Surrogate-model predictions for known or invented materials (not first-principles results)

ML-r2SCAN+rVV10 predicts that Mg₂SnGeAs₄ in I4̄ has a mh* of 0.48 m0.
ML-HSE06 hybrid DFT gives Rb₃PuBr₆ in P2₁/c an estimated band gap of 3.63 eV.
ML-r2SCAN+U gives SnCoSiO₄ in P6₃ a heat of formation of -2.06 eV atom⁻¹.
ML-r2SCAN on a learned potential's paths gives germanium hopping between interstitial positions in Ba₃Al₂Ge₄ in C2/m (path: the easiest) a diffusion barrier of 0.51 eV.
ML-HSE06 hybrid DFT gives a phosphorus dopant on a sulfur site (PS) in BaCu₆Ge₂S₈ in Pbcm (remark: further charges may be stable) a (0/-) CTL above the VBM of 0.48 eV.
ML-r2SCAN, quasi-harmonic to first order predicts that Mn₇FeCo₈Cu₈Ge₁₆ in Amm2 has an average linear CTE at room temperature (r2SCAN) of 15.2 ×10⁻⁶ K⁻¹.
ML-r2SCAN meta-GGA gives Sc₂₄Bi₅ in I4̄3m a heat of formation of -0.30 eV atom⁻¹.
ML-r2SCAN+rVV10 predicts that ScSbN in Pmma has an estimated band gap of 0.00 eV.
ML-r2SCAN meta-GGA predicts that a dilute Bi solute in Zn in Fm-3m has a ΔH_sol (elemental solute reference) of 1.47 eV.
ML-r2SCAN meta-GGA predicts that a CoTa gate on hafnium silicate, interfacial oxygen 7 nm⁻² (remark: a learned potential made the glass) has a work of separation W_sep without relaxation of 1.52 J m-2.
ML-r2SCAN meta-GGA predicts that the (110) surface of ZrMn3Rh4 in Im-3m has a surface formation energy of 2.01 J m-2.
ML-r2SCAN+D3 predicts that a-Ge₃₀Te₄₉S₂₁ (remark: a learned potential made the glass) has a formation energy per atom of -0.04 eV atom⁻¹.
ML-r2SCAN+rVV10 with HSE06 band edges predicts that lanthanum scandate (111) grown on lanthanum yttrium oxide (001) has a valence band lineup (LaScO₃ measured from LaYO₃) of -0.23 eV.
ML-HSE06 hybrid DFT gives SrPt(PO₄)₂ in C2/m an ε_inf of 3.33.
ML-r2SCAN meta-GGA gives Zr₃Te in P4₂/n a Drude plasma frequency of 1.52 eV.
ML-r2SCAN meta-GGA predicts that MgZn₃O₄ in P4̄3m (remark: without LO-TO splitting) has a maximum zone-center phonon frequency (no LO-TO splitting) of 549 cm-1.
ML-HSE06 with spin–orbit coupling predicts that In0.4375Ga0.5625As/In0.5Al0.5As0.5625Sb0.4375 on GaSb(001) (remark: this method failed a lab check) has a valence band lineup (In₀.₄₃₇₅Ga₀.₅₆₂₅As measured from In₀.₅Al₀.₅As₀.₅₆₂₅Sb₀.₄₃₇₅) of 0.10 eV.
ML-r2SCAN+rVV10 with HSE06 band edges predicts that aluminum nitride (101̄0) grown on gallium phosphide (110) has a valence band lineup (AlN measured from GaP) of -2.00 eV.
ML-r2SCAN meta-GGA predicts that the (010) facet of Sc₆AlAs₂ in Pmn2₁ has a work function φ of 3.37 eV.
ML-r2SCAN+rVV10 predicts that As₂O₅ in P4/n (temperature: 300) has an isotopically pure average lattice thermal conductivity at room temperature (r2SCAN, BTE) of 9.4 W/(m·K).
ML-r2SCAN+rVV10 predicts that a-Al₀.₄₉Y₀.₂₆Si₀.₂₅O₁.₁₈₂N₀.₂₉₅ (remark: a learned potential made the glass) has a formation energy per atom of -2.92 eV atom⁻¹.
ML-r2SCAN meta-GGA gives Ga₃₅N₃₆H₃ in P3m1 an estimated band gap of 1.98 eV.
ML-r2SCAN meta-GGA predicts that Hf2V3Pt in R-3m has a resistivity ρ at 300 K of 36.6 μΩ·cm.
ML-r2SCAN+rVV10 with HSE06 band edges predicts that neodymium gallate (110) grown on zinc aluminum selenide (001), fit 4 (remark: 4f levels left out) has a valence band lineup (NdGaO₃ measured from ZnAl₂Se₄) of -2.44 eV.